Estimates for ideal, clean interfaces

Fm-3m Ir(110) on P-6m2 WC(11-20) / ML-r2SCAN+rVV10 / separation work 5.83 J m-2
Pm-3m CoAl(110) grown on I4/mcm Ta2B(001) / ML-r2SCAN+rVV10 / separation work 4.47 J m-2
Fm-3m Pd(100) grown on P4/nmm BiOCl(001) / ML-r2SCAN+rVV10 (remark: this method failed a lab check: work of separation) / separation work 0.78 J m-2
Cmcm TaB(001) on P63mc BeO(10-10) / ML-r2SCAN+rVV10 (remark: this method failed a lab check: work of separation) / separation work 2.47 J m-2
Fddd TiGe2(111) grown on Pm-3m Pd3Sn(100) / ML-r2SCAN+rVV10 / separation work 3.23 J m-2
P6_3/m Nb3Se4(10-10) grown on I4/mmm MoSi2(101) / ML-r2SCAN+rVV10 / separation work 1.63 J m-2
Fm-3m Pd(111) grown on Fm-3m Cu(110) / ML-r2SCAN+rVV10 / separation work 3.52 J m-2
P63/mmc Mg(10-10) on Cmcm YSi(001) / ML-r2SCAN+rVV10 / separation work 1.56 J m-2
P4/mmm TaRu(110) grown on Pm-3m ThTe(111) / ML-r2SCAN+rVV10 / separation work 2.88 J m-2
Im-3m Mo(100) grown on I-4 Cu2ZnSnSe4(100) / ML-r2SCAN+rVV10 (remark: this method failed a lab check: work of separation) / separation work 3.17 J m-2
β-NaFeO2-type LiGaO2(100)/Ca(111) interface / ML-r2SCAN+rVV10 (remark: this method failed a lab check: a work of adhesion's change between two substrates) / ideal work of separation (W_sep) 2.34 J m-2
R3m GeTe(11-20) grown on Cmcm DyCl3(001) / ML-r2SCAN+rVV10 / separation work 0.17 J m-2
Fm-3m Pd(110) on R-3m AgScO2(0001) / ML-r2SCAN+rVV10 (remark: this method failed a lab check: work of separation) / separation work 2.35 J m-2
Fm-3m Rh(100) grown on Fm-3m SrCl2(111) / ML-r2SCAN+rVV10 (remark: this method failed a lab check: work of separation) / separation work 0.74 J m-2
Fddd TiSi2(001) grown on Pm-3m FeCo(110) / ML-r2SCAN+rVV10 / separation work 4.43 J m-2
P4_132 Nb3Al2C(100) grown on P2_13 CoSi(100) / ML-r2SCAN+rVV10 / separation work 3.6 J m-2
P6_3/mmc ZrNi3(10-11) grown on I4/mmm Pt2Si(100) / ML-r2SCAN+rVV10 / separation work 3.86 J m-2
I-42m Cu2CdGeTe4(001) on Fm-3m BaO(100) / ML-r2SCAN+rVV10 / separation work 0.45 J m-2
I4/mmm TaNi2(001) grown on P4/nmm BaHfN2(001) / ML-r2SCAN+rVV10 (remark: this method failed a lab check: work of separation) / separation work 1.02 J m-2
I4_1/a SrWO4(101) grown on Fm-3m NaCl(100) / ML-r2SCAN+rVV10 / separation work 0.38 J m-2
Fm-3m Co2MnGa(100) grown on P-3m1 Co2AlSi2(01-11) / ML-r2SCAN+rVV10 / separation work 4.06 J m-2
R-3m Y2C(10-14) grown on Pm-3m NbRh3(110) / ML-r2SCAN+rVV10 / separation work 3.96 J m-2
P6_3/mmc Os(10-10) grown on Fm-3m BaO(100) / ML-r2SCAN+rVV10 (remark: this method failed a lab check: work of separation) / separation work 1.37 J m-2
R-3 MgPSe3(0001) on R3m KNO3(11-20) / ML-r2SCAN+rVV10 / separation work 0.21 J m-2